Within ML-r²SCAN, amorphous silicon aluminum scandium oxide (Si0.41Al0.32Sc0.27O1.705) (remark: a learned potential made the glass) is found to have a predicted E_gap (incl. tail states) of 4.27 eV.
Within ML-r²SCAN+D3, amorphous Se-Si-As (36 at.% Si and 25 at.% As, balance Se) (remark: a learned potential made the glass) is found to have a predicted band gap Eg excluding band-tail states of 1.88 eV.
Ga-Si glass (22 at.% Si, balance Ga) was studied in ML-HSE (remark: a learned potential made the glass), where its predicted band gap Eg excluding band-tail states equals 2.00 eV.
amorphous Mg23.8Si17.3Ti2.2O44.8N11.9 was studied in ML-HSE (remark: a learned potential made the glass), where its predicted E_gap (incl. tail states) equals 4.00 eV.